{"formula": "CuF₄Tl₂", "sg": "I4/mmm, No. 139", "case": "T/K = 300", "xc": "ML-r2SCAN", "cutoff frequency for 90% of the phonon heat transport [1/cm]": 215}
{"formula": "In₃Mg₃S₉Sc", "sg": "P-1, No. 2", "case": "T/K = 300", "xc": "ML-r2SCAN", "cutoff frequency for 90% of the phonon heat transport [1/cm]": 105}
{"formula": "YBiF6", "sg": "P-1", "case": "at 300 K", "xc": "ML-r2SCAN", "cutoff frequency for 90% of the phonon heat transport [1/cm]": 292}
{"formula": "In₂KNd₆O₁₄U", "sg": "P1, No. 1", "case": "T/K = 300", "xc": "ML-r2SCAN", "cutoff frequency for 90% of the phonon heat transport [1/cm]": 112}
{"formula": "Ca₃K₁₂O₁₉Ru₃Sn", "sg": "C2/c, No. 15", "case": "T/K = 300", "xc": "ML-r2SCAN+U", "cutoff frequency for 90% of the phonon heat transport [1/cm]": 178}
{"formula": "GaMg₂S₈Sc₃", "sg": "R-3m, No. 166", "case": "T/K = 300", "xc": "ML-r2SCAN", "cutoff frequency for 90% of the phonon heat transport [1/cm]": 157}
{"formula": "SrCaZn2Te4", "sg": "P1", "case": "at 300 K", "xc": "ML-r2SCAN+rVV10", "cutoff frequency for 90% of the phonon heat transport [1/cm]": 86}
{"formula": "CuFe₃NaO₁₂V₃", "sg": "Fmm2, No. 42", "case": "T/K = 300", "xc": "ML-r2SCAN+U", "cutoff frequency for 90% of the phonon heat transport [1/cm]": 222}
{"formula": "CdP₄Sn₂Sr", "sg": "I-4, No. 82", "case": "T/K = 300", "xc": "ML-r2SCAN+rVV10", "cutoff frequency for 90% of the phonon heat transport [1/cm]": 107}
{"formula": "In₂O₆PTaTe₂", "sg": "P2₁, No. 4", "case": "T/K = 300", "xc": "ML-r2SCAN+rVV10", "cutoff frequency for 90% of the phonon heat transport [1/cm]": 153}
{"formula": "Cu2MnSnS4", "sg": "I-4", "case": "at 300 K", "xc": "ML-r2SCAN", "cutoff frequency for 90% of the phonon heat transport [1/cm]": 66.6}
{"formula": "BaSe₄SnSr₂", "sg": "Pmna, No. 53", "case": "T/K = 300", "xc": "ML-r2SCAN+rVV10", "cutoff frequency for 90% of the phonon heat transport [1/cm]": 108}